Neural-network predictions (not calculations).

* amorphous silicon-selenium (26 at.% Si and 74 at.% Se): ML-r²SCAN+rVV10 (remark: a learned potential made the glass) volumetric mass density 3.5 g/cc
* a-Zr-Ta-P-O (cation ratio Zr:Ta:P = 44:35:21): ML-r²SCAN+rVV10 (remark: a learned potential made the glass) volumetric mass density 5.6 g/cc
* amorphous Si46Hf34Al20 oxynitride with 21% N: ML-r²SCAN+rVV10 (remark: a learned potential made the glass) volumetric mass density 5.2 g/cc
* amorphous arsenic-antimony-tellurium (15 at.% As, 39 at.% Sb and 46 at.% Te): ML-r²SCAN+rVV10 (remark: a learned potential made the glass) volumetric mass density 5.8 g/cc
* a-Al-Na-O (cation ratio Al:Na = 74:26): ML-r²SCAN+rVV10 (remark: a learned potential made the glass) volumetric mass density 2.8 g/cc
* a-Ta-Hf-Zr-Nb-O (cation ratio Ta:Hf:Zr:Nb = 63:19:9:9): ML-r²SCAN+rVV10 (remark: a learned potential made the glass) volumetric mass density 7.4 g/cc
* amorphous Ga/W-doped Al₂O₃ (11 cation % Ga and 10 cation % W): ML-r²SCAN+rVV10 (remark: a learned potential made the glass) volumetric mass density 4.0 g/cc
* a-Zn-La-Ti-O (cation ratio Zn:La:Ti = 63:30:7): ML-r²SCAN+rVV10 (remark: a learned potential made the glass) volumetric mass density 5.8 g/cc
* a-Hf₂₄.₃Al₁₃.₄Si₂.₈O₂₉.₇N₂₉.₇: ML-r²SCAN+rVV10 (remark: a learned potential made the glass) volumetric mass density 7.8 g/cc
* a-Si₂₄.₆Y₁₆.₄O₂₉.₅N₂₉.₅: ML-r²SCAN+rVV10 (remark: a learned potential made the glass) volumetric mass density 3.9 g/cc
* amorphous Ag38Zn28In23Al11 oxide: ML-r²SCAN+rVV10 (remark: a learned potential made the glass) volumetric mass density 6.4 g/cc
* a-Si₃₂.₅Ca₄.₈Y₂.₈O₃₁.₇N₂₈.₂: ML-r²SCAN+rVV10 (remark: a learned potential made the glass) volumetric mass density 3.0 g/cc
* a-(Al₀.₅₂La₀.₄₈)₂O₃: ML-r²SCAN+rVV10 (remark: a learned potential made the glass) volumetric mass density 4.9 g/cc
* amorphous Zr49Ta39Ba12 oxide: ML-r²SCAN+rVV10 (remark: a learned potential made the glass) volumetric mass density 6.5 g/cc
* amorphous Ti/B-doped SiO₂ (10 cation % Ti and 7 cation % B): ML-r²SCAN+rVV10 (remark: a learned potential made the glass) volumetric mass density 2.3 g/cc
* amorphous germanium-antimony-tellurium-sulfur (11 at.% Ge, 9 at.% Sb, 51 at.% Te and 29 at.% S): ML-r²SCAN+rVV10 (remark: a learned potential made the glass) volumetric mass density 4.8 g/cc